ML estimates for possibly hypothetical materials (not first-principles results)

thallium hexachloroosmate (C2/m) by ML-r2SCAN+U+rVV10 => average electron effective mass 8.5 mₑ
KGdP₄Se₄S₆ (P4/nbm) by ML-r2SCAN+rVV10 => average electron effective mass 3.8 mₑ
strontium fluoroiodide (P4/nmm) by ML-r2SCAN+rVV10 => average electron effective mass 0.57 mₑ
Bi4Ti4O13Se (I-4) by ML-r2SCAN+rVV10 => average electron effective mass 1.31 mₑ